* bilayer Mg<sub>2</sub>Lu<sub>2</sub>Te<sub>5</sub>: ML-r²SCAN+rVV10 (remark: this method failed a lab check) work of separation W<sub>sep</sub> 0.274 J/m2
* bilayer MnTe: ML-r²SCAN+rVV10 (remark: this method failed a lab check) work of separation W<sub>sep</sub> 0.318 J/m2
* bilayer Pd<sub>3</sub>S<sub>4</sub>Cl: ML-r²SCAN+rVV10 (remark: this method failed a lab check) work of separation W<sub>sep</sub> 0.417 J/m2
* bilayer Cu<sub>2</sub>AlS<sub>4</sub>: ML-r²SCAN+rVV10 (remark: this method failed a lab check) work of separation W<sub>sep</sub> 0.356 J/m2
* bilayer CrAgP<sub>2</sub>S<sub>6</sub>: ML-r²SCAN+rVV10 (remark: this method failed a lab check) work of separation W<sub>sep</sub> 0.252 J/m2
* bilayer Ta2MoS6: ML-r²SCAN+rVV10 (remark: this method failed a lab check) work of separation W<sub>sep</sub> 0.368 J/m2
* bilayer Ca<sub>2</sub>CuO<sub>2</sub>Cl<sub>2</sub>: ML-r²SCAN+rVV10 (remark: this method failed a lab check) work of separation W<sub>sep</sub> 0.308 J/m2
* bilayer CuCl(OH): ML-r²SCAN+rVV10 (remark: this method failed a lab check) work of separation W<sub>sep</sub> 0.449 J/m2